Surrogate-model predictions

Crystal & Theory & Remark & Work of separation [J/m²] \\
\hline
Im-3m Cs(110) on P63/mmc GaS(0001) & surrogate r2SCAN+rVV10 & this method failed a lab check: work of separation & 0.57 \\
tetragonal Zr$_2$Ni(101) deposited on cubic ZrRu(111) & surrogate r2SCAN+rVV10 & - & 4.56 \\
anti-Ruddlesden–Popper Ca$_4$Bi$_2$O(001) deposited on orthorhombic RuSb$_2$(101) & surrogate r2SCAN+rVV10 & - & 1.24 \\
β-NaN$_3$(11$\bar{2}$0) deposited on triclinic Ca$_2$V$_2$O$_7$(001) & surrogate r2SCAN+rVV10 & - & 0.52 \\
P63/mmc Be(0001) on Pnma Ir2Si(001) & surrogate r2SCAN+rVV10 & - & 3.7 \\
Fm-3m Pd(100) on Cmcm SrSn(001) & surrogate r2SCAN+rVV10 & - & 2.65 \\
C49 ZrSi$_2$(001) deposited on rock-salt InTe(111) & surrogate r2SCAN+rVV10 & - & 1.14 \\
fcc Cu(111) deposited on orthorhombic PtGeSe(010) & surrogate r2SCAN+rVV10 & this method failed a lab check: work of separation & 1.71 \\